Machine-learning estimates, not calculations

| crystal | symmetry | case | method | result |
|---|---|---|---|---|
| monoclinic HfO₂ | P2₁/c | Feᵢ–S_O complex | ML-estimated DFT-HSE06 | binding energy E_b (Fermi level at the host's own trapped hole's level, > 0 is attractive) -4.91 eV |
| β-Ga2O3 | C2/m | Mo on Ga's site next to interstitial O | ML-DFT-HSE06 | binding energy E_b (Mo_Ga⁺ + Oᵢ²⁻ → (Mo_Ga-Oᵢ)⁻, > 0 is attractive) 1.85 eV |
| 4H-SiC | P63mc | As on C's site next to As on Si's site | estimated DFT-HSE06 | binding energy E_b (As_C⁺ + As_Si⁺ + 2 e⁻ → (As_C-As_Si)⁰, > 0 is attractive) 0.47 eV |
| theta-Al₂O₃ | - | Ga_Al–B_Al complex | surrogate DFT-HSE06 | binding energy E_b (B_Al⁺ + Ga_Al⁰ → (B_Al-Ga_Al)⁺, > 0 is attractive) 0.03 eV |